Surrogate-model predictions

{"compound": "LaPd₃(100)/TiSi₂(010) [Fddd]", "method": "ML-predicted r²SCAN+rVV10", "work per unit area to separate the interface into two free surfaces [J m-2]": 3.55}